Estimated by a model fitted to DFT

Task: estimate the ML-DFT-HSE06 result for the (C(i) + K(i)) complex in beta-SiC.
Answer: binding energy (positive if they attract) (C_i(-2) + K_i(+1) → C_i–K_i(-1)) 2.02 eV

Task: estimate the estimated DFT-HSE06 result for the (Cu(i) + Na(i)) complex in monoclinic HfO2.
Answer: binding energy (positive if they attract) (Fermi level at mid-gap) -0.01 eV

Task: estimate the ML-estimated DFT-HSE06 result for the (Ca(Y) + Na(Y)) complex in C-type Y2O3.
Answer: binding energy (positive if they attract) (Fermi level at the conduction band's bottom) -0.49 eV

Q: What does ML-estimated DFT-HSE06 give for P on Ga's site next to a vacancy of Ga in zinc-blende GaAs in F-43m?
A: The binding energy (positive if they attract) (Fermi level at mid-gap) is 1.8 eV.

Q: What does surrogate DFT-HSE06 give for the (Hf(Ga) + Li(i)) complex in wurtzite GaN?
A: The binding energy (positive if they attract) (Fermi level at the valence band's top) is -0.39 eV.

Task: estimate the ML-predicted DFT-HSE06 result for the (I(Si) + Cl(i)) complex in Si-I.
Answer: binding energy (positive if they attract) (between neutral defects) 1.42 eV

Q: What does estimated DFT-HSE06 give for the (C(F) + O(F)) complex in cubic CaF2 in Fm-3m?
A: The binding energy (positive if they attract) (Fermi level at the conduction band's bottom) is -0.82 eV.

Task: estimate the surrogate DFT-HSE06 result for C on Zr's site next to Na on Zr's site in ZrSiO4 in I41/amd.
Answer: binding energy (positive if they attract) (C_Zr(+2) + Na_Zr(+1) → C_Zr–Na_Zr(+3)) 1.05 eV

Task: estimate the surrogate DFT-HSE06 result for the (V(Si) + V(Si)) complex in hafnon (HfSiO4).
Answer: binding energy (positive if they attract) (v_Si(-1) + v_Si(0) → v_Si–v_Si(-1)) 1.23 eV

Q: What does ML-predicted DFT-HSE06 give for the (F(Ge) + H(i)) complex in diamond-cubic Ge in Fd-3m?
A: The binding energy (positive if they attract) (F_Ge(+1) + H_i(+1) → F_Ge–H_i(+2)) is 2.05 eV.

Q: What does ML-DFT-HSE06 give for Na on Al's site next to Ti on Al's site in α-Al2O3 in R-3c?
A: The binding energy (positive if they attract) (Na_Al(0) + Ti_Al(+1) → Na_Al–Ti_Al(+1)) is 0.57 eV.

Task: estimate the estimated DFT-HSE06 result for the (Mo(Ga) + V(O)) complex in beta-Ga2O3 in C2/m.
Answer: binding energy (positive if they attract) (between neutral defects) 0.4 eV

Q: What does estimated DFT-HSE06 give for the (S(N) + C(i)) complex in β-Si3N4?
A: The binding energy (positive if they attract) (between neutral defects) is 2.64 eV.

Task: estimate the estimated DFT-HSE06 result for the (Fe(Mg) + V(Mg)) complex in B1 MgO.
Answer: binding energy (positive if they attract) (between neutral defects) 4.12 eV

Q: What does surrogate DFT-HSE06 give for the (F(O) + O(i)) complex in α-quartz SiO2 in P3221?
A: The binding energy (positive if they attract) (F_O(+1) + O_i(-2) → F_O–O_i(-1)) is 5.5 eV.

Q: What does surrogate DFT-HSE06 give for the (In(Zn) + Mg(Zn)) complex in wurtzite ZnO in P63mc?
A: The binding energy (positive if they attract) (between neutral defects) is -0.01 eV.